We used a machine-learned model to estimate what the named method would give for every value below; these are not calculations or measurements. Some random noise has been added.

The ML-estimated HSE06 value of the binding energy (positive if they attract) (between neutral defects) for Au on Ge's site next to S on Ge's site in diamond-cubic Ge (Fd-3m) is 1.44 eV.
Evaluating the binding energy (positive if they attract) (between neutral defects) for an interstitial Na atom next to an interstitial C atom in zinc-blende Si0.5Ge0.5 (No. 216, an ordered alloy) with ML-estimated HSE06 gives about 1.0 eV.
Method: ML-estimated HSE06; property: E_bind for neutral defects (> 0 is attractive); structure: Ca on Si's site next to interstitial Zr in diamond cubic Si (Fd-3m); value: about 2.84 eV.
As for the complex formed by Nb on a lattice site and Ru on a lattice site (Nb_Si–Ru_Si) in Si, the E_bind (energy released on pairing) for neutral pair from neutral constituents with ML-estimated HSE06 comes out at 2.27 eV.
The ML-estimated HSE06 data give the binding energy E_b for neutral defects (isolated defects minus complex) for As on Si's site next to interstitial Nb in diamond cubic Si (Fd-3m) as about 0.5 eV.
The table lists the ML-estimated HSE06 binding energy of the complex (neutral pair from neutral constituents, energy cost of separating the pair) for La on Ge's site next to interstitial Hf in zinc-blende SiGe (F-43m, an ordered alloy) as about 2.5 eV.
